Properties predicted by machine learning for known or invented materials.

compound	symmetry	system	theory	remark	result
Cr$_{2}$CdMoF$_{12}$	Pmn2$_{1}$	-	ML-r2SCAN+U and HSE06	-	static k value 6.14
Al24ZnFe10Ir2Pd12	P4/mmm	-	ML-r2SCAN	-	G 83 GPa
Tl$_{3}$ZnMn$_{2}$F$_{9}$	P$\bar{3}$m1	-	ML-r2SCAN	without LO-TO splitting	highest optical phonon frequency at Γ 460 cm⁻¹
ZnPdF$_{6}$(01$\bar{1}$2)/ZrS$_{3}$(001) junction	-	-	ML-r2SCAN+rVV10 with HSE06 band edges	-	band offset VBM(ZnPdF$_{6}$) − VBM(ZrS$_{3}$) -3.17 eV
rutile-structured TiO$_{2}$(101)–Os(0001) interface	-	-	ML-r2SCAN+rVV10	this method failed a lab check	interfacial work of separation 1.67 J/m²
BaHfF$_{6}$	P2$_{1}$/c	-	ML-r2SCAN	-	electronic dielectric constant 2.33
C18H10Ba2AgO14	P-1	-	ML-r2SCAN+rVV10 and HSE06	-	electronic dielectric constant 3.01
body-centered cubic V	-	dilute limit of Y doping	ML-r2SCAN	-	E$_{sol}$ relative to the pure solute element 2.64 eV
β-(Al$_{0.125}$Ga$_{0.875}$)$_{2}$O$_{3}$/β-Al$_{1.25}$In$_{0.25}$Ga$_{0.5}$O$_{3}$ heterojunction on a ($\bar{2}$01) β-Al$_{0.75}$Ga$_{1.25}$O$_{3}$ substrate	-	-	an ML model of a dielectric-dependent hybrid + spin-orbit coupling	this method failed a lab check	band offset VBM(β-Al$_{0.25}$Ga$_{1.75}$O$_{3}$) − VBM(β-Al$_{1.25}$In$_{0.25}$Ga$_{0.5}$O$_{3}$) 0.05 eV
NiRhO2	Pmmm	-	ML-r2SCAN	-	G 61 GPa
Pt(100)/HfS$_{3}$(001) interface	-	-	ML-r2SCAN+rVV10 with HSE06 band edges	this method failed a lab check	φ$_{Bn}$ 0.35 eV
TcLu–amorphous Al$_{2}$O$_{3}$ interface, interfacial oxygen 4.5 nm⁻²	-	-	ML-r2SCAN	a learned potential made the glass; this method failed a lab check	metal gate effective work function 3.45 eV
Ca$_{2}$TiO$_{4}$	Fd$\bar{3}$m	-	ML-HSE06	-	predicted band gap 5.78 eV
Ti(0001)/trigonal Si$_{3}$N$_{4}$(10$\bar{1}$0), lattice match 2	-	-	ML-r2SCAN+rVV10	this method failed a lab check	interfacial work of separation 4.35 J/m²
amorphous Ni44Ge32C24 oxide	-	-	ML-r2SCAN with HSE06's shift	a learned potential made the glass; this method failed a lab check	predicted Tauc gap 4.60 eV
NiAl$_{2}$O$_{4}$	P2$_{1}$/c	Ni vacancy diffusion, ion charge: 2, path: the easiest	ML-r2SCAN+U on a learned potential's paths	-	diffusion barrier 1.70 eV